{"compound": "orthorhombic Si3 Ti2", "space_group": "Immm", "method": "ML-r2SCAN meta-GGA", "predicted VBM–CBM gap [eV]": 0.00}